Machine-learned estimates follow: all values approximate what the named method would give, and none is a calculation or measurement. Some random noise has been added.

If you need the stepwise interstitial binding energy for S at an interstitial site attached to the vacancy-centred Se3V cluster in silicon (remark: all defects neutral), ML-HSE06 gives about 1.62 eV.
At the ML-HSE06 level, the pairwise binding energy for a single Si vacancy as a nearest neighbour of an interstitial W atom in SiGe, ordered as zinc blende (the real alloy is random) (remark: all defects neutral) is 2.5 eV.
Question: For a vacant site bordered by two Sb and two Ge in substitutional positions in Si, what is the full dissociation energy (cost of separating the cluster into a vacancy and individual dopants, all neutral) in ML-HSE06? Answer: 3.89 eV.
Based on ML-HSE06, the neutral-state binding energy for a single S interstitial paired with Al occupying one Ge site at nearest-neighbour distance in SiGe is estimated at 0.41 eV.
At the ML-HSE06 level, the cumulative binding energy for the GaSV complex in silicon (remark: all defects neutral) is about 4.0 eV.
The short answer is that the ML-HSE06 binding energy (separated minus paired, all defects neutral) for a complex of Te occupying one Si site and the Nb interstitial at nearest-neighbour separation in silicon is about 0.5 eV.
We consider germanium with an extra W atom between lattice sites sitting right next to a single O interstitial, for which the ML-HSE06 pairing energy (isolated neutral defects minus neutral pair, positive if bound) is 0.42 eV.
The ML-HSE06 value of the binding energy (separated minus paired, all defects neutral) for a complex of a single Pt atom replacing Si and Pt on the Si sublattice at nearest-neighbour separation in silicon is 0.42 eV.
For Na at an interstitial site held at the dopant-decorated vacancy C3V in silicon, ML-HSE06 gives the neutral-interstitial binding energy as 4.67 eV.
For reference, the ML-HSE06 overall binding energy for the In3PV cluster in Si (Fd-3m) (remark: all defects neutral) is 6.1 eV.
Property: neutral binding energy (referenced to the two isolated neutral defects, positive if pairing is favoured); system: germanium with an extra Cr atom between lattice sites sitting right next to an interstitial F atom; ML-HSE06 value: 1.0 eV.
The short answer is that the ML-HSE06 pair binding energy for the 1NN complex of the Mn_i defect with the Mn_i defect in germanium (remark: all defects neutral) is 1.91 eV.
The ML-HSE06 result for the binding energy (separated minus paired, all defects neutral) of Y on the Ge sublattice as a nearest neighbour of substitutional As on the Ge site in germanium is about 2.1 eV.
Here the pair dissociation energy (energy needed to split the neutral pair into isolated neutral defects) for the Mn-on-Si substitution directly beside the Cr_Si substitutional defect in SiGe, ordered as zinc blende (the real alloy is random) is given by ML-HSE06 as 0.4 eV.
The predicted interstitial trapping energy for the Ti interstitial held at a dopant-vacancy complex of composition In2V in Si (Fd-3m) (remark: all defects neutral), using ML-HSE06, is 1.9 eV.
According to ML-HSE06, the neutral binding energy (referenced to the two isolated neutral defects, positive if pairing is favoured) for a complex of a single Sb atom replacing Si and the H interstitial at nearest-neighbour separation in SiGe equals 0.1 eV.
